Estimated by a model fitted to DFT

Q: What does ML-HSE06 give for carbon replacing an oxygen atom paired with cadmium in place of one silicon atom in alpha-quartz SiO2?
A: The E_B (neutral) is 5.35 eV.

Q: What does ML-HSE06 give for a complex of an extra, interstitial carbon atom and interstitial cobalt in silicon?
A: The binding energy (Fermi level at the conduction band's bottom) is 1.7 eV.

Q: What does ML-HSE06 give for B in place of one Ti atom paired with a Ti vacancy in anatase TiO2?
A: The binding energy of the pair in charge state -1 is 0.66 eV.

Q: What does ML-estimated HSE06 give for substitutional As on the Hf site and P on the O sublattice side by side in monoclinic HfO2?
A: The fixed-charge binding energy (q = -4) is 0.34 eV.

Q: What does ML-estimated HSE06 give for Te on Si's site next to interstitial N in 4H-SiC (P63mc)?
A: The binding energy of the complex formed via Te_Si(0) + N_i(-1) → Te_Si–N_i(-1) is 0.69 eV.

Task: estimate the ML-estimated HSE06 result for a complex of Ta substituting for Al and an extra, interstitial H atom in α-Al2O3 (R-3c).
Answer: binding energy (positive if they attract) (Ta_Al(+1) + H_i(-1) → Ta_Al–H_i(0)) 2.27 eV

Task: estimate the surrogate HSE06 result for a complex of the Mn_i defect and one Li atom in place of a host La atom at nearest-neighbour separation in rhombohedral LaAlO3 (R-3c).
Answer: binding energy (positive if they attract) (Li_La(-2) + Mn_i(+4) → Li_La–Mn_i(+2)) 3.15 eV

Q: What does ML-predicted HSE06 give for Be at a Zr site next to a Cu atom at an interstitial site in monoclinic ZrO2?
A: The defect-pair binding energy for Be_Zr(-1) + Cu_i(+2) → Be_Zr–Cu_i(+1) is 2.16 eV.